Output of a DFT surrogate for materials that may not exist.

| Compound | Symmetry | System | Method | Close anti-site pair energy [eV] |
|---|---|---|---|---|
| Y4RhSeS2 | P2/m, no. 10 | interchange of one S atom and one Se atom, charge: 0 | ML-r²SCAN | 0.04 |
| BaNiO2 | P4/mmm, no. 123 | interchange of one Ba atom and one Ni atom, charge: 0 | ML-r²SCAN | 4.52 |
| Gd2Mo2O7 | Pnnm | Gd and Mo on each other's sites, charge: 0 | ML-r2SCAN+U | 2.92 |
| Cd3Ga2As4 | Pnnm, no. 58 | interchange of one Cd atom and one Ga atom, charge: 0 | ML-r2SCAN+rVV10 | 0.50 |